Estimated by a model fitted to DFT

tetragonal Ta5Ge3(110) on a rhombohedral MgPdF6(01-12) substrate was studied in estimated r2SCAN+rVV10 (remark: this method failed a lab check: work of separation), where its work of separation equals 4.81 J/m².
FeSi-type PdGa(110) on a SiO2(001) [P41212] substrate was studied in estimated r2SCAN+rVV10 (remark: this method failed a lab check: work of separation), where its work of separation equals 1.44 J/m².
Within estimated r2SCAN+rVV10, trigonal Mg3Sb2(0001) on an InSe(0001) [P-6m2] substrate is found to have a work of separation of 0.32 J/m².
orthorhombic AlGaN2(010) [wurtzite (10-10)] on an orthorhombic K2PtS2(011) substrate was studied in estimated r2SCAN+rVV10, where its work of separation equals 0.61 J/m².
Zr-ended SrZrO3(101) with a CuZn(110) overlayer was studied in estimated r2SCAN+rVV10 (remark: this method failed a lab check: a work of adhesion's change between two substrates), where its work of separation equals 1.11 J/m².
monoclinic Al2O3(100) on an orthorhombic SiS2(110) substrate was studied in estimated r2SCAN+rVV10, where its work of separation equals 0.22 J/m².
hexagonal Ru(0001) on a hexagonal MoP(10-11) substrate was studied in estimated r2SCAN+rVV10, where its work of separation equals 4.57 J/m².
Within estimated r2SCAN+rVV10, tetragonal Mo5Si3(100) on a trirutile-type Bi2MgO6(100) substrate (remark: this method failed a lab check: work of separation) is found to have a work of separation of 5.14 J/m².
Mg(0001) on Sc2Si2O7(110) (thortveitite structure) was studied in estimated r2SCAN+rVV10 (remark: this method failed a lab check: a work of adhesion's change between two substrates), where its work of separation equals 0.64 J/m².
Within estimated r2SCAN+rVV10, Cmcm ZrSi2(010) on Pm-3m NbIr3(100) is found to have a work of separation of 5.57 J/m².
face-centered cubic Au(110) on a spinel ZnCr2O4(110) substrate was studied in estimated r2SCAN+rVV10 (remark: this method failed a lab check: work of separation), where its work of separation equals 1.21 J/m².
Within estimated r2SCAN+rVV10, CuAu(101) on B-ended MoB2(0001) (rhombohedral MoB2 structure) (remark: this method has passed no lab check, and failed one on pairs that react) is found to have a work of separation of 2.59 J/m².
Within estimated r2SCAN+rVV10, MgCu2-type ZrW2(111) on a pyrite-type PdSb2(111) substrate is found to have a work of separation of 4.2 J/m².
Within estimated r2SCAN+rVV10, Pnma TiSi(210) on Pnma Sr2Ge(100) (remark: this method failed a lab check: work of separation) is found to have a work of separation of 1.14 J/m².
cubic CoAl(110) on a cubic TiC(100) substrate was studied in estimated r2SCAN+rVV10, where its work of separation equals 2.87 J/m².
Within estimated r2SCAN+rVV10, hexagonal Dy(0001) on a hexagonal Zn(0001) substrate is found to have a work of separation of 2.2 J/m².
orthorhombic LaGaO3(100) on a hexagonal MoS2(0001) substrate was studied in estimated r2SCAN+rVV10, where its work of separation equals 0.42 J/m².
Within estimated r2SCAN+rVV10, La2SiO5(−101) with an Os(0001) overlayer (remark: this method failed a lab check: a work of adhesion's change between two substrates) is found to have a work of separation of 1.33 J/m².
Within estimated r2SCAN+rVV10, orthorhombic SrSn(010) on a face-centered cubic Pd(100) substrate is found to have a work of separation of 2.36 J/m².
Within estimated r2SCAN+rVV10, cubic NbC(100) on a monoclinic Ni3Sn4(20-1) substrate is found to have a work of separation of 1.67 J/m².
FeSi-type PdGa(111) on a tetragonal Nb4O5(201) substrate was studied in estimated r2SCAN+rVV10, where its work of separation equals 2.01 J/m².
P63/mmc NiSb(10-10) on I-42d CuBS2(101) was studied in estimated r2SCAN+rVV10 (remark: this method failed a lab check: work of separation), where its work of separation equals 1.08 J/m².
Within estimated r2SCAN+rVV10, cubic LaSn3(111) on a cubic Ba3SnO(111) substrate is found to have a work of separation of 1.38 J/m².
I4/mcm W2B(001) on P-3m1 Ce2N2Se(01-11) was studied in estimated r2SCAN+rVV10 (remark: this method failed a lab check: work of separation), where its work of separation equals 3.1 J/m².
Within estimated r2SCAN+rVV10, orthorhombic CaB2O4(001) on an orthorhombic AlO2H(100) substrate is found to have a work of separation of 0.64 J/m².
Within estimated r2SCAN+rVV10, tetragonal Mo3B2(201) on a tetragonal Bi2O2Se(103) substrate (remark: this method failed a lab check: work of separation) is found to have a work of separation of 1.94 J/m².
orthorhombic BiNbO4(010) on a pyroxene-type BiGaO3(001) substrate was studied in estimated r2SCAN+rVV10, where its work of separation equals 0.66 J/m².
Within estimated r2SCAN+rVV10, Cmcm SrSn(111) on Pnma HfSi(110) is found to have a work of separation of 1.56 J/m².
Within estimated r2SCAN+rVV10, monoclinic ZnV2O6(10-1) on a tetragonal Ca2ZnN2(001) substrate is found to have a work of separation of 1.15 J/m².
Within estimated r2SCAN+rVV10, tetragonal ZnGeAs2(101) on a ReO3-type UO3(110) substrate is found to have a work of separation of 0.79 J/m².
Fddd TiGe2(111) on P41212 TeO2(100) was studied in estimated r2SCAN+rVV10 (remark: this method failed a lab check: work of separation), where its work of separation equals 0.46 J/m².
Within estimated r2SCAN+rVV10, NbC(110) with a Ba(110) overlayer (remark: this method has passed no lab check, and failed one on pairs that react) is found to have a work of separation of 2.31 J/m².